Surrogate-model predictions

formula & method & remark & result \\
\hline
P63/mmc Lu(0001) on C2/m Ni3Sn4(20-1) & ML-predicted r2SCAN+rVV10 & - & work of separation per unit area 3.1 J m-2 \\
B2 ErMg(100) deposited on hexagonal magnesium(10$\bar{1}$0) & ML-predicted r2SCAN+rVV10 & - & work of separation per unit area 1.7 J m-2 \\
lithium(110) coating on titanium nitride (110) & ML-predicted r2SCAN+rVV10 & this method has passed no lab check, and failed one on pairs that react & interface separation energy 2.4 J m-2 \\
cubic LaPd$_{3}$(111) deposited on orthorhombic calcium sulfate (001) & ML-predicted r2SCAN+rVV10 & this method failed a lab check: work of separation & work of separation per unit area 0.5 J m-2 \\